Estimates from a network trained on simulations for materials that may not exist (not simulated directly):

At the ML-r2SCAN+rVV10 level, C18H18N4O6 (P1) shows an effective mass of electrons of 6.8 m0.
At the ML-r2SCAN+U level, LaMn4V7As7O37 (Pnma) shows an effective mass of electrons of 10.2 m0.
At the ML-r2SCAN+U level, Li2FeTiO4 (Cc) shows an effective mass of electrons of 1.95 m0.
At the ML-r2SCAN+rVV10 level, Rb3LaBi2S6 (P4_2/nmc) shows an effective mass of electrons of 0.40 m0.
At the ML-r2SCAN+U level, Sr2GaNi2AlO7 (Ima2) shows an effective mass of electrons of 0.62 m0.
At the ML-r2SCAN+rVV10 level, KNbOBr2Cl2 (C2) shows an effective mass of electrons of 2.68 m0.
At the ML-r2SCAN+rVV10 level, C14H22Zn2N6O12 (P-1) shows an effective mass of electrons of 9.0 m0.
According to ML-r2SCAN+U+rVV10, Li3VWCl5F6 (Pnma) has an effective mass of electrons of 20.3 m0.
According to ML-r2SCAN+U, Be3V4As2O12 (P-1) has an effective mass of electrons of 7.4 m0.
According to ML-r2SCAN+rVV10, C3H9B3Cl9As3Ba3 (R3c) has an effective mass of electrons of 1.16 m0.
According to ML-r2SCAN+rVV10, C6H13AlO3 (P1) has an effective mass of electrons of 2.13 m0.
At the ML-HSE06 with spin-orbit coupling where it matters, over all directions level, Rb2Al2O(AsO4)2 (P-1) shows an effective mass of electrons of 0.50 m0.
At the ML-DFT-r2SCAN level, AcMg2VAs4 (Pmn2_1) shows an effective mass of electrons of 2.25 m0.
At the ML-r2SCAN+rVV10 level, CsRb2Ra2Br7 (I4/mmm) shows an effective mass of electrons of 0.40 m0.
At the ML-DFT-r2SCAN level, Li2Cu(SO4)2·2H2O (P21/c) shows an effective mass of electrons of 26.1 m0.
According to ML-DFT-r2SCAN, Na4Y6Zr6O23 (Cmc2_1) has an effective mass of electrons of 0.98 m0.
At the ML-r2SCAN+rVV10 level, Ba5Bi2MoO5 (C2) shows an effective mass of electrons of 2.33 m0.
At the ML-r2SCAN+rVV10 level, Ag2Mn3S4 (C2/m) shows an effective mass of electrons of 0.92 m0.
According to ML-DFT-r2SCAN, BaZnSnF6 (P3) has an effective mass of electrons of 0.94 m0.
At the ML-r2SCAN+rVV10 level, HfZrSn2O6 (R3m) shows an effective mass of electrons of 0.56 m0.
According to ML-r2SCAN+rVV10, Cs2LiLuP2 (Ibam) has an effective mass of electrons of 0.69 m0.
At the ML-r2SCAN+rVV10 level, Ag2PtBr6 (R-3) shows an effective mass of electrons of 1.67 m0.
At the ML-r2SCAN+rVV10 level, K3Ac2BiS6 (C2/m) shows an effective mass of electrons of 1.00 m0.
At the ML-DFT-r2SCAN level, Ba(OH)2 (P21/c) shows an effective mass of electrons of 0.47 m0.